ZrCr2/GaAs(100) interface by ML-r2SCAN meta-GGA -> interfacial energy -0.11 J m-2
cubic Ti2C(111) grown on trigonal GeO2(10-10) by ML-r2SCAN+rVV10 (remark: this method failed a lab check) -> work of separation W_sep 4.93 J m-2
trigonal ZrS2(0001) with an orthorhombic Pd7Se4(100) overlayer by ML-r2SCAN+rVV10 with HSE06 band edges (remark: this method failed a lab check) -> electron Schottky barrier 0.34 eV
Ba4Ga2O7 (No. 14), As(O), in the growth limit that most favours this defect by ML-r2SCAN with HSE06 band edges (remark: further charges may be stable) -> E_form (EF at midgap) 2.20 eV
Ba3N2 (Pnna), (103) surface by ML-r2SCAN meta-GGA -> surface formation energy 0.42 J m-2
Ca2RhN (No. 123), (100) face by ML-r2SCAN+rVV10 -> surface formation energy 1.06 J m-2
amorphous Fe59Si29Hf12 oxide by ML-r2SCAN meta-GGA (remark: a learned potential made the glass) -> εs 10.5
AlSb/AlAs on In0.0625Al0.9375Sb(001) by ML-HSE06 + SOC (remark: this method failed a lab check) -> ΔEc (second layer relative to the first layer) -0.75 eV